Surrogate-model predictions

Task: estimate the ML-estimated HSE06 result for the Sc_B-Zr_B pair in bulk hexagonal BN (remark: shallow levels aren't counted).
Answer: transition level for -1/-2 relative to the VBM 5.52 eV

Task: estimate the ML-HSE06 result for a complex of substitutional Sc on the Mo site and the N-on-S substitution at nearest-neighbour separation in 2H-MoS2 (P63/mmc) (remark: shallow levels aren't counted).
Answer: position of the -1/-2 level above the VBM 0.72 eV

Task: estimate the ML-predicted HSE06 result for Br on As's site next to Si on Ga's site in zinc-blende GaAs.
Answer: binding energy for Br_As(0) + Si_Ga(+1) + 2 e⁻ → Br_As–Si_Ga(-1) 0.42 eV

Task: estimate the surrogate HSE06 result for a complex of a Cr atom at an interstitial site and a F interstitial in rutile SnO2 (remark: shallow levels aren't counted).
Answer: transition level above valence band (+2/+1) 1.86 eV